Predictions of a model fitted to DFT for possibly hypothetical materials (not simulated directly).

When amorphous Mg49B32Al19 is calculated with ML-DFT-r2SCAN (remark: a learned potential made the glass; the modulus is about 15% above a fully relaxed glass's), the elastic modulus is 71 GPa.
When amorphous Al0.41Ca0.36Sn0.23O0.57N0.57 is calculated with ML-r2SCAN+rVV10 (remark: a learned potential made the glass), the elastic modulus is 115 GPa.
We ran ML-r2SCAN+rVV10 on amorphous Se66Sb28Ge6 (remark: a learned potential made the glass) and found that its elastic modulus is 18 GPa.
We ran ML-r2SCAN+rVV10 on amorphous Zr69Te23Ti8 oxide (remark: a learned potential made the glass) and found that its elastic modulus is 102 GPa.
We ran ML-r2SCAN+rVV10 on amorphous SiO2-Li2O (molar ratio 91.3:8.7) (remark: a learned potential made the glass) and found that its elastic modulus is 67 GPa.
When amorphous P74Sn17W9 oxide is calculated with ML-r2SCAN+rVV10 (remark: a learned potential made the glass), the elastic modulus is 57 GPa.
We ran ML-r2SCAN+rVV10 on amorphous Te66S34 (remark: a learned potential made the glass) and found that its elastic modulus is 18 GPa.
We ran ML-r2SCAN+rVV10 on amorphous Al72H18N10 (1.426 g/cm3) (remark: a learned potential made the glass) and found that its elastic modulus is 52 GPa.
When amorphous Si25Ga12Te40Se23 is calculated with ML-r2SCAN+rVV10 (remark: a learned potential made the glass), the elastic modulus is 20 GPa.
We ran ML-r2SCAN+rVV10 on amorphous Ta2O5-SiO2 (molar ratio 70.9:29.1) (remark: a learned potential made the glass) and found that its elastic modulus is 86 GPa.
We ran ML-r2SCAN+rVV10 on amorphous Se50Sn25Ca25 oxide (remark: a learned potential made the glass) and found that its elastic modulus is 55 GPa.
When amorphous Te41Ag24Ta22Ge13 is calculated with ML-r2SCAN+rVV10 (remark: a learned potential made the glass), the elastic modulus is 44 GPa.
We ran ML-r2SCAN+rVV10 on amorphous As14Te57Se29 (remark: a learned potential made the glass) and found that its elastic modulus is 18 GPa.
When amorphous Hf0.96Zr0.04O2 is calculated with ML-r2SCAN+rVV10 (remark: a learned potential made the glass), the elastic modulus is 152 GPa.
When amorphous Ta0.53Mg0.47O0.99N0.53 is calculated with ML-r2SCAN+rVV10 (remark: a learned potential made the glass), the elastic modulus is 130 GPa.
We ran ML-DFT-r2SCAN on amorphous Fe59Hf29B12 (remark: a learned potential made the glass; the modulus is about 15% above a fully relaxed glass's) and found that its elastic modulus is 128 GPa.
We ran ML-DFT-r2SCAN on amorphous Co78B10P12 (remark: a learned potential made the glass; the modulus is about 15% above a fully relaxed glass's) and found that its elastic modulus is 166 GPa.
We ran ML-r2SCAN+rVV10 on amorphous SiO2-Ta2O5-Nb2O5 (molar ratio 69.3:20.9:9.8) (remark: a learned potential made the glass) and found that its elastic modulus is 68 GPa.
When amorphous Ge14Se51Te35 is calculated with ML-r2SCAN+rVV10 (remark: a learned potential made the glass), the elastic modulus is 16 GPa.
We ran ML-DFT-r2SCAN on amorphous Fe82B14Co4 (remark: a learned potential made the glass; the modulus is about 15% above a fully relaxed glass's) and found that its elastic modulus is 162 GPa.
When amorphous Se43Te31In16Sn10 is calculated with ML-r2SCAN+rVV10 (remark: a learned potential made the glass), the elastic modulus is 24 GPa.
When amorphous SrO-Al2O3-SiO2 (molar ratio 64:14.3:21.7) is calculated with ML-r2SCAN+rVV10 (remark: a learned potential made the glass), the elastic modulus is 67 GPa.
When amorphous Te48Si21Ge18Ga13 is calculated with ML-r2SCAN+rVV10 (remark: a learned potential made the glass), the elastic modulus is 33 GPa.
When amorphous Ir89Cu11 is calculated with ML-DFT-r2SCAN (remark: a learned potential made the glass; the modulus is about 15% above a fully relaxed glass's), the elastic modulus is 171 GPa.
When amorphous Si0.79B0.21O1.57N0.21 is calculated with ML-r2SCAN+rVV10 (remark: a learned potential made the glass), the elastic modulus is 69 GPa.
When amorphous In73Sb14Ge9Sn4 is calculated with ML-r2SCAN+rVV10 (remark: a learned potential made the glass), the elastic modulus is 40 GPa.
We ran ML-r2SCAN+rVV10 on amorphous Sb41Se30S29 (remark: a learned potential made the glass) and found that its elastic modulus is 20 GPa.
We ran ML-r2SCAN+rVV10 on amorphous Al84Si16 oxynitride with 50% N (remark: a learned potential made the glass) and found that its elastic modulus is 199 GPa.
We ran ML-r2SCAN+rVV10 on amorphous SiO2-Lu2O3 (molar ratio 96.4:3.6) (remark: a learned potential made the glass) and found that its elastic modulus is 68 GPa.
When amorphous Hf59Y41 oxide is calculated with ML-r2SCAN+rVV10 (remark: a learned potential made the glass), the elastic modulus is 134 GPa.
When amorphous Li2O-SnO2-Ta2O5-SiO2 (molar ratio 28.6:45.1:21.8:4.5) is calculated with ML-r2SCAN+rVV10 (remark: a learned potential made the glass), the elastic modulus is 101 GPa.
We ran ML-r2SCAN+rVV10 on amorphous Hf0.36Al0.35Zr0.29O0.86N0.65 (remark: a learned potential made the glass) and found that its elastic modulus is 159 GPa.